Estimated by a model fitted to DFT

| compound | method | remark | work of separation [J/m^2] |
|---|---|---|---|
| film of fcc actinium(110) on spinel zinc thioaluminate (110) | ML-estimated r²SCAN+rVV10 | this method failed a lab check: work of separation | 1.76 |
| film of rock-salt terbium monotelluride (100) on cubic iridium(100) | ML-estimated r²SCAN+rVV10 | - | 3.2 |
| film of A15 trichromium silicide (100) on cubic silicon(100) | ML-estimated r²SCAN+rVV10 | this method failed a lab check: work of separation | 3.6 |
| film of monoclinic titanium monoxide (201) on cubic vanadium nitride (100) | ML-estimated r²SCAN+rVV10 | - | 2.6 |
| Cmcm VB(010) on Fm-3m Li2S(110) | ML-estimated r²SCAN+rVV10 | this method failed a lab check: work of separation | 1.4 |
| film of MoSi2-type TaNi2(001) on rhombohedral RbHoO2(10-11) | ML-estimated r²SCAN+rVV10 | this method failed a lab check: work of separation | 0.7 |
| film of bcc tungsten(110) on cubic hafnium oxide (110) | ML-estimated r²SCAN+rVV10 | this method failed a lab check: work of separation | 2.03 |
| film of cubic LaPd3(100) on tetragonal tungsten monoboride (001) | ML-estimated r²SCAN+rVV10 | - | 3.5 |
| film of orthorhombic titanium monosilicide (110) on cubic hafnium oxide (110) | ML-estimated r²SCAN+rVV10 | this method failed a lab check: work of separation | 1.5 |
| Pm-3m NbIr3(100) on Fm-3m SnF3(100) | ML-estimated r²SCAN+rVV10 | this method failed a lab check: work of separation | 2.04 |
| film of hexagonal niobium diboride (10-11) on tetragonal lead titanate (100) | ML-estimated r²SCAN+rVV10 | this method failed a lab check: work of separation | 1.59 |
| film of rhombohedral nickel(II) sulfide (02-21) on tetragonal InGaAs2(112) [zincblende (110)] | ML-estimated r²SCAN+rVV10 | this method failed a lab check: work of separation | 0.89 |